# Predictions of a model fitted to DFT for materials that may not exist (not simulated directly)

We ran ML-r²SCAN on Mn2ZnGa12FePd12 (space group P1) and found that its minimum unscreened plasma energy over polarizations is 3.33 eV. We ran ML-r²SCAN on Mn2RhPd2 (space group Cmmm) and found that its minimum unscreened plasma energy over polarizations is 3.54 eV. When CaFe3Zn9 (space group C2/m) is calculated with ML-r²SCAN, the minimum unscreened plasma energy over polarizations is 3.23 eV. When IrSc5 (space group Cmmm) is calculated with ML-r²SCAN, the minimum unscreened plasma energy over polarizations is 1.78 eV. We ran ML-r²SCAN on LaNdTa2S2O2 (space group I4/mmm) and found that its minimum unscreened plasma energy over polarizations is 0.87 eV. When Zr2MoGa5 (space group I4mm) is calculated with ML-r²SCAN, the minimum unscreened plasma energy over polarizations is 2.94 eV. When LaMgRh2Ga2 (space group P-3m1) is calculated with ML-r²SCAN, the minimum unscreened plasma energy over polarizations is 2.62 eV. We ran ML-r²SCAN on TbIr3B2 (space group P-3m1) and found that its minimum unscreened plasma energy over polarizations is 2.96 eV. We ran ML-r²SCAN on Ba2PtAuAl4 (space group Amm2) and found that its minimum unscreened plasma energy over polarizations is 2.92 eV. When La2Y3Pd2 (space group C2/m) is calculated with ML-r²SCAN, the minimum unscreened plasma energy over polarizations is 2.10 eV. When Ge4Pt3Ga (space group Pmm2) is calculated with ML-r²SCAN, the minimum unscreened plasma energy over polarizations is 3.54 eV. We ran ML-r²SCAN on Y2NiRhAs2 (space group Pmmn) and found that its minimum unscreened plasma energy over polarizations is 1.55 eV. When La3ScIn2 (space group Ibam) is calculated with ML-r²SCAN, the minimum unscreened plasma energy over polarizations is 1.56 eV. When MnCu3 (space group Pm-3m) is calculated with ML-r²SCAN, the minimum unscreened plasma energy over polarizations is 5.32 eV. We ran ML-r²SCAN on CaFeCoC2 (space group I-4m2) and found that its minimum unscreened plasma energy over polarizations is 3.03 eV. When Mg4Ni2Sn (space group R-3m) is calculated with ML-r²SCAN, the minimum unscreened plasma energy over polarizations is 3.95 eV. When YBi2Cu2O4S2 (space group I4/mmm) is calculated with ML-r²SCAN, the minimum unscreened plasma energy over polarizations is 0.29 eV. We ran ML-r²SCAN on Ge2RhZn (space group P1) and found that its minimum unscreened plasma energy over polarizations is 2.32 eV. When Mg4InGe3 (space group Pmmm) is calculated with ML-r²SCAN, the minimum unscreened plasma energy over polarizations is 7.24 eV. When ScRu2B (space group P4/mmm) is calculated with ML-r²SCAN, the minimum unscreened plasma energy over polarizations is 4.59 eV. We ran ML-r²SCAN on Cr4TeAs2 (space group Cmcm) and found that its minimum unscreened plasma energy over polarizations is 1.53 eV. When Ta5Ni2Pt (space group I4/mcm) is calculated with ML-r²SCAN, the minimum unscreened plasma energy over polarizations is 2.54 eV. When La3TbAu2As4 (space group P-1) is calculated with ML-r²SCAN, the minimum unscreened plasma energy over polarizations is 1.41 eV. We ran ML-r²SCAN on Ag6InSb (space group P-6m2) and found that its minimum unscreened plasma energy over polarizations is 5.16 eV. We ran ML-r²SCAN+rVV10 on Hg6Ge2Bi12B (space group Imma) and found that its minimum unscreened plasma energy over polarizations is 2.58 eV. We ran ML-r²SCAN on Sc2CuAs (space group Pmmn) and found that its minimum unscreened plasma energy over polarizations is 2.01 eV. When La2TaGe6Ir3Pt3 (space group I41md) is calculated with ML-r²SCAN, the minimum unscreened plasma energy over polarizations is 1.91 eV. When SrSnBi2 (space group I-42d) is calculated with ML-r²SCAN+rVV10, the minimum unscreened plasma energy over polarizations is 1.23 eV. We ran ML-r²SCAN+rVV10 on NiCoTe4 (space group P2/m) and found that its minimum unscreened plasma energy over polarizations is 3.10 eV. When Y2Ta4Al8Ga3Rh (space group Pmmm) is calculated with ML-r²SCAN, the minimum unscreened plasma energy over polarizations is 2.38 eV. We ran ML-r²SCAN on Y5PdHf4 (space group P4/mmm) and found that its minimum unscreened plasma energy over polarizations is 1.53 eV. When Co4Tl (space group Cmmm) is calculated with ML-r²SCAN, the minimum unscreened plasma energy over polarizations is 4.61 eV.